Estimates, from a fitted model

compound | ML-estimated thermal conductivity [W/(m K)]
Cd$_{0.04}$Zn$_{0.96}$Se | 7.9
Zn2DyBiS6 | 0.81
Hf$_{0.9}$Zr$_{0.1}$CoSb | 9.9
SnAl$_2$Ba$_6$S$_{11}$ | 0.75
MgAlSe | 16.7
CaPr2S4 | 1.47
Ga$_8$RbKSe$_{13}$ | 0.96
CeBeGeAs2P | 3.43
CuCo0.32Sn1.68S4 | 1.14
Cu$_4$Tl$_3$S$_5$ | 5.1
Tm4Zr3O12 | 2.10
Ta$_2$Ba$_4$S$_4$O$_{21}$ | 1.85
TaI$_2$ | 2.00
Be$_{0.04}$Zn$_{0.96}$Te | 7.3
Cs0.03Rb0.97Br | 2.21
SnAl$_2$BaSe$_6$ | 0.58